# Properties predicted by machine learning for materials that may not exist

ML-r2SCAN gives a stack with a mixed oxide of tantalum (75%) and silver (25%) between amorphous SiO₂ and amorphous HfO₂ (remark: a learned potential made the glass; this method failed a lab check; the HfO2 is largely crystalline) a threshold voltage shift ΔV_th of -0.496 V.
ML-r2SCAN predicts that a stack with a mixed oxide of cerium (50%) and thallium (50%) between amorphous SiO₂ and amorphous HfO₂ (remark: a learned potential made the glass; this method failed a lab check; the HfO2 is largely crystalline) has a threshold voltage shift ΔV_th of -0.683 V.
ML-r2SCAN gives a stack with a mixed oxide of radium (50%) and polonium (50%) between amorphous SiO₂ and amorphous HfO₂ (remark: a learned potential made the glass; this method failed a lab check; the HfO2 is largely crystalline) a threshold voltage shift ΔV_th of -1.308 V.
ML-r2SCAN predicts that a stack with a mixed oxide of titanium (75%) and aluminum (25%) between amorphous SiO₂ and amorphous HfO₂ (remark: a learned potential made the glass; this method failed a lab check; the HfO2 is largely crystalline) has a threshold voltage shift ΔV_th of 0.006 V.
ML-r2SCAN gives amorphous SiO2/HfO2 with an oxide layer of 75% Ba and 25% In (remark: a learned potential made the glass; this method failed a lab check; the HfO2 is largely crystalline) a threshold voltage shift ΔV_th of -1.149 V.
ML-r2SCAN gives amorphous SiO2/HfO2 with an oxide layer of Te, at 10.9×10¹⁴ cations/cm² (remark: a learned potential made the glass; this method failed a lab check; the HfO2 is largely crystalline) a threshold voltage shift ΔV_th of -0.913 V.
ML-r2SCAN gives a stack with a mixed oxide of titanium (75%) and zirconium (25%) between amorphous SiO₂ and amorphous HfO₂ (remark: a learned potential made the glass; this method failed a lab check; the HfO2 is largely crystalline) a threshold voltage shift ΔV_th of -0.066 V.
ML-r2SCAN predicts that amorphous SiO2/HfO2 with an oxide layer of 75% Ti and 25% W (remark: a learned potential made the glass; this method failed a lab check; the HfO2 is largely crystalline) has a threshold voltage shift ΔV_th of -0.150 V.
ML-r2SCAN predicts that a stack with a mixed oxide of vanadium (75%) and cerium (25%) between amorphous SiO₂ and amorphous HfO₂ (remark: a learned potential made the glass; this method failed a lab check; the HfO2 is largely crystalline) has a threshold voltage shift ΔV_th of -0.356 V.
ML-r2SCAN predicts that a stack with a mixed oxide of lanthanum (50%) and uranium (50%) between amorphous SiO₂ and amorphous HfO₂ (remark: a learned potential made the glass; this method failed a lab check; the HfO2 is largely crystalline) has a threshold voltage shift ΔV_th of -0.327 V.
ML-r2SCAN predicts that a stack with a mixed oxide of dysprosium (50%) and lutetium (50%) between amorphous SiO₂ and amorphous HfO₂ (remark: a learned potential made the glass; this method failed a lab check; the HfO2 is largely crystalline) has a threshold voltage shift ΔV_th of -0.309 V.
ML-r2SCAN predicts that a stack with a mixed oxide of vanadium (50%) and molybdenum (50%) between amorphous SiO₂ and amorphous HfO₂ (remark: a learned potential made the glass; this method failed a lab check; the HfO2 is largely crystalline) has a threshold voltage shift ΔV_th of -0.240 V.
ML-r2SCAN gives a stack with a mixed oxide of cesium (50%) and tantalum (50%) between amorphous SiO₂ and amorphous HfO₂ (remark: a learned potential made the glass; this method failed a lab check; the HfO2 is largely crystalline) a threshold voltage shift ΔV_th of -1.194 V.
ML-r2SCAN gives a stack with a mixed oxide of rubidium (75%) and carbon (25%) between amorphous SiO₂ and amorphous HfO₂ (remark: a learned potential made the glass; this method failed a lab check; the HfO2 is largely crystalline) a threshold voltage shift ΔV_th of -1.849 V.
ML-r2SCAN gives an amorphous SiO₂/HfO₂ gate stack with 3.6×10¹⁴ cations/cm² in its RaO_x dipole layer (remark: a learned potential made the glass; this method failed a lab check; the HfO2 is largely crystalline) a threshold voltage shift ΔV_th of -1.120 V.
ML-r2SCAN gives a stack with a mixed oxide of scandium (50%) and yttrium (50%) between amorphous SiO₂ and amorphous HfO₂ (remark: a learned potential made the glass; this method failed a lab check; the HfO2 is largely crystalline) a threshold voltage shift ΔV_th of -0.261 V.